Estimates, from a fitted model

For each compound: ML-estimated Debye temperature [K]; ML-estimated volume per atom [Å³]; ML-estimated melting point [K]
CaOSeY | 332 19.34 2000
CdCo3Si | 389 12.72 1300
EuAl2.44Ga1.56 | 312 20.9 1200
Ag2S4Ti (#12) | 214 19.89 990
Ga1.84Fe0.16O3 | 557 10.59 1800
I4/mmm CaSn2P2 | 287 24.1 1300
CsF6FeRb2 | 239 18.97 1000
CeSn2Pt | 212 23.8 1600